Ca5V3O7Se6 (Pmmn, no. 59) by ML-DFT-r2SCAN => ω_p 1.41 eV
CaCuCoGa5 (Imm2) by ML-DFT-r2SCAN => ω_p 4.53 eV
Y3Er2Zn (P4/mmm, no. 123) by ML-DFT-r2SCAN => ω_p 2.55 eV
Y2RuCa2 (C2/m, no. 12) by ML-DFT-r2SCAN => ω_p 2.28 eV